formula, space group, system, functional, remark, result
Cd4Ag2Bi4Te3S8, No. 31, -, ML-r²SCAN, -, total integrated IR intensity 7285 km/mol
Y6Mg23Rh, No. 225, -, ML-r²SCAN, -, plasmonic figure of merit −ε′/ε″ at 633 nm 0.70
Ca3Hf2TiN6, No. 12, evaluated at temperature T = 300 K, ML-r²SCAN, -, anharmonic phonon line width in % of frequency (heat-capacity-weighted average) 3.35
YGe, No. 63, -, ML-r²SCAN, -, largest gap in the phonon spectrum 0 cm⁻¹
GaZrSbO6, No. 102, -, ML-r²SCAN, -, maximum effective transverse piezoelectric stress constant of a clamped thin film 0.52 C m⁻²
TiSn7O16, Immm, "Sb on Sn's site, in the growth that favours it most", ML-r2SCAN with HSE06 band edges, further charges may be stable, formation energy at the VBM for charge state 0 0.01 eV
Sr3Al6ZnPd3, No. 6, -, ML-r²SCAN, -, "ħω_p (intraband, unscreened) 3.95 eV"
Ca2Mg2As3, No. 12, -, ML-r2SCAN+rVV10 and r2SCAN, -, total integrated IR intensity 2356 km/mol
La2Al2Ge3, No. 225, -, ML-r²SCAN, -, imaginary dielectric function ε2 (interband only) at 2 eV 17.3
Pt4AuZn, No. 123, -, ML-r²SCAN, -, imaginary dielectric function ε2 (interband only) at 0.5 eV 73
Rh2Ta5Mo2N6, No. 160, -, ML-r2SCAN+rVV10, -, cohesive energy of the solid 7.28 eV per atom
Ba2HfIrO6, Fm-3m, -, ML-r2SCAN+U, -, universal anisotropy index A^U 0.178
N2VMn3, No. 166, -, ML-r²SCAN, -, cohesive energy of the solid 4.57 eV per atom
"cubic RbCl(110) on top of rhombohedral MgAl2Se4(0001), lattice match 2", -, -, ML-r2SCAN+rVV10 with HSE06 band edges, -, ΔEc (RbCl relative to MgAl2Se4) 2.66 eV
Ti5Be4Co, No. 123, -, ML-r²SCAN, -, largest principal plasma frequency 3.06 eV
ScGa2Cu12Pd11Au15, No. 12, -, ML-r²SCAN, -, ρλ product along the best axis 11.8 ×10⁻¹⁶ Ω m²